{"compound": "Ca5Si3/4H-SiC(000-1) interface", "method": "ML-r2SCAN with HSE06 band edges", "remark": "this method failed a lab check", "n-SBH [eV]": 2.42}
{"compound": "Mg2Y/Ge(001) interface", "method": "ML-r2SCAN with HSE06 band edges", "remark": "this method failed a lab check", "n-SBH [eV]": 0.27}
{"compound": "V3Rh/ZnTe(110) interface", "method": "ML-r2SCAN with HSE06 band edges", "remark": "this method failed a lab check", "n-SBH [eV]": 0.99}
{"compound": "Y5Si3/α-Ga2O3(0001) interface", "method": "ML-r2SCAN with HSE06 band edges", "remark": "this method failed a lab check", "n-SBH [eV]": -0.04}
{"compound": "Ru2B3/diamond(001) interface", "method": "ML-r2SCAN with HSE06 band edges", "remark": "this method failed a lab check", "n-SBH [eV]": 4.70}
{"compound": "V3Pt/β-Ga2O3(001) interface", "method": "ML-r2SCAN with HSE06 band edges", "remark": "this method failed a lab check", "n-SBH [eV]": 0.05}
{"compound": "CoZn13/AlN(10-10) interface", "method": "ML-r2SCAN with HSE06 band edges", "remark": "this method failed a lab check", "n-SBH [eV]": 2.84}
{"compound": "CuAl2/Ge(001) interface", "method": "ML-r2SCAN with HSE06 band edges", "remark": "this method failed a lab check", "n-SBH [eV]": 0.57}
{"compound": "PdSn/AlAs(001) interface", "method": "ML-r2SCAN with HSE06 band edges", "remark": "this method failed a lab check", "n-SBH [eV]": 0.94}
{"compound": "Ti2Ga on SiGe(110)", "method": "ML-r2SCAN with HSE06 band edges", "remark": "this method failed a lab check", "n-SBH [eV]": 0.52}
{"compound": "Ni3Sb on Ge(110)", "method": "ML-r2SCAN with HSE06 band edges", "remark": "this method failed a lab check", "n-SBH [eV]": 0.57}
{"compound": "LaGe/GaN(000-1) interface", "method": "ML-r2SCAN with HSE06 band edges", "remark": "this method failed a lab check", "n-SBH [eV]": 1.09}